Compound & Symmetry & Case & Method & Remark & Transition level above valence band (+1/0) [eV] \\
\hline
SrCa5O6 & C2/m & F on O's site & ML-DFT-HSE06 & further charges may be stable & 5.23 \\
monoclinic YTaO$_{4}$ & P2/c, #13 & Sc substituting for Y (ScY) & ML-r2SCAN with HSE06 band edges & further charges may be stable & 0.61 \\
monoclinic Pb$_{4}$Sn$_{2}$VSbO$_{13}$ & P2$_{1}$, #4 & Ni substituting for Pb (Ni$_{\mathrm{Pb}}$) & ML-DFT-HSE06 & further charges may be stable & 0.46 \\
orthorhombic BaZnAsF & Amm2, #38 & Al substituting for Zn (AlZn) & ML-DFT-HSE06 & further charges may be stable & 1.14 \\
tetragonal Li$_{31}$MnPO$_{7}$Cl$_{16}$ & P4mm, #99 & N substituting for O (NO) & ML-DFT-HSE06 & further charges may be stable & 0.50 \\
orthorhombic BaSi$_{2}$O$_{2}$N$_{2}$ & Pbcn, #60 & vanadium substituting for Si & ML-r2SCAN with HSE06 band edges & further charges may be stable & 2.43 \\
hexagonal Sc$_{2}$InAgSe$_{5}$ & P6$_{3}$mc, #186 & Se self-interstitial (Se$_{\mathrm{i}}$) & ML-r2SCAN with HSE06 band edges & further charges may be stable & 0.29 \\
monoclinic SrDy$_{2}$O$_{4}$ & C2/c, #15 & Cl substituting for O (ClO) & ML-DFT-HSE06 & further charges may be stable; 4f levels left out & 5.09 \\
monoclinic Y$_{2}$Ge$_{2}$O$_{7}$ & C2/m, #12 & N substituting for O (NO) & ML-DFT-HSE06 & further charges may be stable & 1.83 \\
orthorhombic WMoS$_{4}$ & Cmm2, #35 & F substituting for S (FS) & ML-DFT-HSE06 & further charges may be stable & 0.66 \\
orthorhombic YAlO$_{3}$ & - & O monovacancy (VO) & ML-DFT-HSE06 & further charges may be stable & 4.07 \\
monoclinic PdGeO$_{4}$ & C2/m, #12 & H at an interstitial site (H$_{\mathrm{i}}$) & ML-DD-RSH-CAM & further charges may be stable & 2.50 \\
monoclinic K$_{3}$PO$_{3}$S & P2$_{1}$/m, #11 & O self-interstitial (O$_{\mathrm{i}}$) & ML-r2SCAN with HSE06 band edges & further charges may be stable & 0.77 \\
BaNiO2 & Cmcm & La on Ba's site & ML-DFT-HSE06 & further charges may be stable & 1.75 \\
triclinic Hf$_{3}$ZrO$_{8}$ & P1, #1 & Cl substituting for O (ClO) & ML-r2SCAN with HSE06 band edges & further charges may be stable & 5.04 \\
triclinic Ca$_{2}$(Se$_{2}$O$_{5}$)(SeO$_{3}$) & P$\bar{1}$, #2 & F substituting for O (FO) & ML-DFT-HSE06 & further charges may be stable & 2.57 \\
monoclinic Rb$_{2}$UO$_{2}$S$_{2}$ & C2/c, #15 & U self-interstitial (U$_{\mathrm{i}}$) & ML-r2SCAN with HSE06 band edges & further charges may be stable & 2.15 \\
orthorhombic LuBeAlO$_{4}$ & Pnma, #62 & O monovacancy (VO) & ML-r2SCAN with HSE06 band edges & further charges may be stable & 4.16 \\
trigonal Ni$_{3}$O(OH)$_{4}$ & P$\bar{3}$m1, #164 & Ti substituting for O (TiO) & ML-DFT-HSE06 & further charges may be stable & 2.57 \\
orthorhombic IrZn$_{2}$InS$_{4}$ & Pmn2$_{1}$, #31 & In antisite on the Ir site (InIr) & ML-DFT-HSE06 & further charges may be stable & 0.50 \\
tetragonal YOF & P4/nmm, #129 & Y self-interstitial (Y$_{\mathrm{i}}$) & ML-DD-RSH-CAM & further charges may be stable & 6.82 \\
triclinic Bi$_{4}$O$_{7}$ & P$\bar{1}$, #2 & C substituting for O (CO) & ML-r2SCAN with HSE06 band edges & further charges may be stable & 1.41 \\
rhombohedral Rb$_{4}$MgN$_{2}$ & R$\bar{3}$m, #166 & N self-interstitial (N$_{\mathrm{i}}$) & ML-DFT-HSE06 & further charges may be stable & 0.96 \\
monoclinic SV$_{2}$O$_{6}$ & C2/m, #12 & O self-interstitial (O$_{\mathrm{i}}$) & ML-DFT-HSE06 & further charges may be stable & 0.85 \\
monoclinic Cs$_{3}$TlW$_{2}$S$_{8}$ & Pc, #7 & S antisite on the Tl site (STl) & ML-DFT-HSE06 & further charges may be stable & 0.98 \\
monoclinic SbAsO$_{4}$ & P2$_{1}$/m, #11 & Te substituting for Sb (TeSb) & ML-DD-RSH-CAM & further charges may be stable & 3.65 \\
Ca2Sc2O5 & Ima2 & Ti on Sc's site & ML-r2SCAN with HSE06 band edges & further charges may be stable & 3.75 \\
orthorhombic Ba$_{2}$CaBi$_{2}$ & Cmc2$_{1}$, #36 & Zr substituting for Bi (ZrBi) & ML-r2SCAN+rVV10 with HSE06 band edges & further charges may be stable & 0.38 \\
Ti3SiO8 & C222 & interstitial H & ML-DD-RSH-CAM & further charges may be stable & 4.35 \\
cubic ScN & Fm$\bar{3}$m, #225 & Sr at an interstitial site (Sr$_{\mathrm{i}}$) & ML-r2SCAN with HSE06 band edges & further charges may be stable & 1.21 \\
orthorhombic Hg$_{3}$ZnTe$_{4}$ & Pmn2$_{1}$, #31 & Te antisite on the Zn site (TeZn) & ML-DD-RSH-CAM & further charges may be stable & 0.26 \\
rhombohedral BaAl$_{2}$Sb$_{2}$O$_{7}$ & R32, #155 & Sb antisite on the Al site (SbAl) & ML-DFT-HSE06 & further charges may be stable & 1.46 \\